Q: What does ML-r2SCAN with HSE06's shift give for a-Ga0.42Pb0.41Ta0.17OxNy (N/(N+O) = 0.17) (remark: a learned potential made the glass; this method failed a lab check)?
A: The RI at 633 nm is 2.192.

Task: estimate the ML-r2SCAN with HSE06's shift result for a-B46H40Al14 (density 1.526 g/cm³) (remark: a learned potential made the glass; this method failed a lab check).
Answer: RI at 633 nm 2.321